Surrogate-model predictions for known or invented materials:

Calculations on tetragonal YIrAl<sub>4</sub>Si<sub>2</sub> (P4/mmm, #123) with ML-r2SCAN meta-GGA yield a Pugh's ductility index (B/G) of 2.31.

Calculations on tetragonal Ca<sub>5</sub>Ho<sub>8</sub>Zn<sub>4</sub>O<sub>21</sub> (I4/m, #87) with ML-r2SCAN meta-GGA yield a Pugh's ductility index (B/G) of 2.32.

Calculations on orthorhombic ZnNiMo (Fmm2, #42) with ML-r2SCAN meta-GGA yield a Pugh's ductility index (B/G) of 2.45.

Calculations on hexagonal LuScPt<sub>4</sub>In<sub>2</sub> (P-6m2, #187) with ML-r2SCAN meta-GGA yield a Pugh's ductility index (B/G) of 3.54.

With ML-r2SCAN+rVV10, we obtain for rhombohedral CsErS<sub>2</sub> (R-3m, #166) a Pugh's ductility index (B/G) of 1.65.

With ML-r2SCAN meta-GGA, we obtain for tetragonal HfNi<sub>2</sub>Al<sub>5</sub> (I4/mmm, #139) a Pugh's ductility index (B/G) of 1.42.

With ML-r2SCAN meta-GGA, we obtain for trigonal Y<sub>6</sub>FeSi<sub>2</sub>Se<sub>14</sub> (P3, #143) a Pugh's ductility index (B/G) of 2.46.

With ML-r2SCAN meta-GGA, we obtain for tetragonal SrAg<sub>8</sub>Zn<sub>4</sub> (I4/mmm, #139) a Pugh's ductility index (B/G) of 3.51.

Calculations on monoclinic PdPtSi (P2<sub>1</sub>/m, #11) with ML-r2SCAN meta-GGA yield a Pugh's ductility index (B/G) of 3.23.

Calculations on monoclinic Ca<sub>2</sub>LaUO<sub>6</sub> (P2<sub>1</sub>, #4) with ML-r2SCAN+U yield a Pugh's ductility index (B/G) of 2.18.

Calculations on tetragonal ScMg<sub>3</sub>Zn<sub>4</sub> (I4/mmm, #139) with ML-r2SCAN meta-GGA yield a Pugh's ductility index (B/G) of 1.81.

With ML-r2SCAN meta-GGA, we obtain for tetragonal La<sub>2</sub>Ru<sub>3</sub>Ir (P4/nmm, #129) a Pugh's ductility index (B/G) of 5.00.

With ML-r2SCAN meta-GGA, we obtain for orthorhombic Ca<sub>2</sub>Pd<sub>2</sub>Zn (Immm, #71) a Pugh's ductility index (B/G) of 2.41.

Calculations on Y3Zr4TiCo8 (I212121) with ML-r2SCAN meta-GGA yield a Pugh's ductility index (B/G) of 2.00.

Calculations on monoclinic Ca<sub>4</sub>O<sub>3</sub>F<sub>2</sub> (C2/m, #12) with ML-r2SCAN meta-GGA yield a Pugh's ductility index (B/G) of 1.83.

Calculations on tetragonal CaScNi<sub>2</sub> (P4/mmm, #123) with ML-r2SCAN meta-GGA yield a Pugh's ductility index (B/G) of 2.09.